Properties predicted by machine learning for known or invented materials (not simulated directly).

Within an ML model of a learned potential, Al$_{0.44}$Sc$_{0.35}$Si$_{0.21}$O$_{1.605}$ glass is found to have a mass density ρ$_m$ of 3.07 g cm⁻³. The (Ge_Nb + Nb_Ge) defect complex in niobium-germanium (Nb$_3$Ge) (#223) (charge: 0) was studied in ML-r²SCAN, where its defect formation energy E$_{form}$ of a closely spaced antisite pair equals 0.62 eV.